Rough figures, taken from calculations and perturbed at random

Compound; Space group; Case; Theory; Remark; Result
hexagonal boron nitride; -; substitutional C on the B site next to substitutional Mg on the B site; approximate HSE; -; binding energy (positive if they attract) (Fermi level at mid-gap) 1.78 eV
beta-gallium oxide; -; substitutional Si on the Ga site next to substitutional Zn on the Ga site; approximate HSE; -; binding energy (positive if they attract) (Si_Ga(+1) + Zn_Ga(0) → Si_Ga–Zn_Ga(+1)) -0.01 eV
HfZrO4; Pc; F on O's site next to a vacancy of Hf, an ordered alloy; approximate HSE; "F_O–v_Hf(+1) can rearrange into a lower defect; the host may rearrange around F_O–v_Hf(+1); F_O–v_Hf can rearrange into a lower defect; v_Hf(0) can rearrange into a lower defect; the host may rearrange around v_Hf(0); v_Hf can rearrange into a lower defect"; binding energy (positive if they attract) (F_O(+1) + v_Hf(0) → F_O–v_Hf(+1)) 0.21 eV
wurtzite GaN; P63mc; O on N's site next to S on N's site; approximate HSE; -; binding energy (positive if they attract) (O_N(+1) + S_N(+1) → O_N–S_N(+2)) -0.02 eV